Surrogate-model predictions

ML-estimated HSE06 gives a complex of tellurium in place of one carbon atom and zirconium substituting for carbon in 4H-SiC a reaction energy gain for Te_C(0) + Zr_C(0) → Te_C–Zr_C(0) of 0.46 eV.

ML-estimated HSE06 gives Mo on Hf's site next to Zr on Hf's site in monoclinic HfO2 [P21/c] an equilibrium binding energy at mid-gap of -0.02 eV.